Machine-learning estimates, not calculations

Task: estimate the ML-r2SCAN result for the Cl_N-V_N pair in rock-salt ZrN.
Answer: activation energy for migration 3.77 eV

Q: What does estimated HSE06 give for the -1 state of Cu substituting Ca and migrating via a Ca vacancy in CaF2 (fluorite-type)?
A: The energy barrier for diffusion (excluding formation) is 1.9 eV.

Task: estimate the ML-HSE06 result for interstitial Al with charge 0 in zinc-blende ZnTe.
Answer: hopping barrier for long-range diffusion 1.03 eV

Task: estimate the ML-predicted r2SCAN result for vacancy-mediated Hf diffusion in Ge (Fd-3m) (diamond-cubic, on Ge's site, paired with a vacancy of Ge, charge +1).
Answer: rate-limiting migration barrier 1.83 eV

Q: What does surrogate HSE06 give for B substituting Zr and migrating via a Zr vacancy carrying total charge -5 in monoclinic ZrO2?
A: The long-range migration barrier is 2.43 eV.

Task: estimate the surrogate HSE result for interstitial vanadium diffusion in anatase titania (I41/amd) (+2 charge state).
Answer: migration barrier 1.26 eV

Task: estimate the ML-estimated HSE06 result for Hf in interstitial configuration in charge state 0 in zinc-blende InP.
Answer: activation energy for migration 1.38 eV

Q: What does surrogate r2SCAN give for diffusing O interstitials in charge state -2 in GaAs (F-43m) (zinc-blende)?
A: The rate-limiting migration barrier is 1.74 eV.

Q: What does ML-estimated HSE06 give for diffusing In interstitials [+1] in BeO (wurtzite)?
A: The migration energy is 1.01 eV.

Task: estimate the ML-predicted r2SCAN result for Sn_C bound to a nearest-neighbour C vacancy, q = +2 in SiC (F-43m) (3C).
Answer: hopping barrier for long-range diffusion 7.36 eV

Task: estimate the ML-estimated r2SCAN result for Pd on interstitial sites with charge 0 in YF3 (Pnma) (orthorhombic).
Answer: hopping barrier for long-range diffusion 0.82 eV

Task: estimate the ML-estimated r2SCAN result for the C interstitial with charge +2 in CdTe (zinc-blende).
Answer: migration enthalpy 0.75 eV